{"formula": "amorphous P61N13Al26 at 1.791 g/cm³", "xc": "ML-r²SCAN+rVV10", "remark": "a learned potential made the glass", "Young's modulus [GPa]": 65}
{"formula": "orthorhombic ZrTiGe2 (zirconium titanium germanide)", "sg": "Pmn2_1, #31", "case": "(1 2 0) slab", "xc": "ML-RPBE", "adsorption energy of H by RPBE [eV]": 0.00}
{"formula": "monoclinic Ba3PtS2 (barium platinum sulfide)", "sg": "P2_1/m, #11", "case": "T = 300 K", "xc": "ML-r2SCAN", "isotopically pure lattice thermal conductivity [W/(m K)]": 2.07}
{"formula": "ZnO(10-10) covered by CoSn2", "xc": "ML-r²SCAN with HSE06 band edges", "remark": "this method failed a lab check", "electron barrier [eV]": -0.02}
{"formula": "triclinic Mg11GaSe4S8", "sg": "P1, #1", "xc": "ML-r2SCAN", "mean electron mass [m_e]": 1.87}
{"formula": "trigonal Pb2Ac2Te2Se2S", "sg": "P-3m1, #164", "xc": "ML-HSE06+D3", "estimated band gap [eV]": 1.72}
{"formula": "orthorhombic KErCdTe3 (potassium erbium cadmium telluride)", "sg": "Cmcm, #63", "xc": "ML-r²SCAN+rVV10", "hole mass [m_e]": 0.46}
{"formula": "Sn-terminated Zr2SnC(0001) (211 MAX type)–Sn(100) interface", "xc": "ML-r²SCAN+rVV10", "remark": "this method failed a lab check", "work of separation [J/m²]": 1.42}
{"formula": "amorphous magnesium silicon titanium oxynitride (Mg0.6Si0.34Ti0.06O0.774N0.417)", "xc": "ML-r2SCAN", "remark": "a learned potential made the glass", "formation energy [eV/atom]": -2.25}
{"formula": "Pnma YCrO3(110)/P6_3/mmc MoTe2(0001) interface", "xc": "ML-r²SCAN+rVV10 with HSE06 band edges", "valence offset (film less substrate) [eV]": -1.18}
{"formula": "amorphous Al42In13Se26Te19", "xc": "ML-r²SCAN+rVV10", "remark": "a learned potential made the glass", "density [g/cm³]": 4.40}
{"formula": "amorphous Se77Sn13Ga10 oxide", "xc": "ML-r2SCAN", "remark": "a learned potential made the glass", "static dielectric constant": 9.3}